ML-r2SCAN+rVV10 gives 1L-InSe contacted by Cu (100) a Wad (unrelaxed) of 0.9 J m-2.
ML-DFT-r2SCAN predicts that MnNiLi2S4 [C2/m, #12] has an estimated band gap Eg of 0.2 eV.
ML-r2SCAN with HSE06 band edges predicts that HfMo2/ZnO (0001) (remark: this method failed a lab check) has an n-SBH of -0.3 eV.
ML-DFT-r2SCAN predicts that Al2SrGeO6 [R-3, #148] (temperature: 300 K) has a lattice contribution to thermal conductivity in the isotopically pure limit of 11 W m-1 K-1.
ML-DFT-r2SCAN predicts that the point defect v_N^0 in NbYN2 [I4_1/amd, #141] (N-rich regime) has an energy of formation of 2.7 eV.
ML-DFT-HSE06 gives Ir8MgAc2Sr4Cs9O36 [P4/nmm, #129] an estimated band gap Eg of 0.6 eV.
ML-DFT-r2SCAN predicts that the (310) MoVNi surface [C2/m, #12] has a γ_surf of 2.8 J m-2.
ML-r2SCAN with HSE06 band edges gives Zr5Si3 on N-terminated diamond(001) (remark: this method failed a lab check) an n-SBH of 3.4 eV.